Estimated by a model fitted to DFT

baddeleyite-type HfO2, complex of a sodium atom occupying a hafnium site and the hafnium vacancy; estimated HSE06; binding energy with the Fermi level at mid-gap -1.49 eV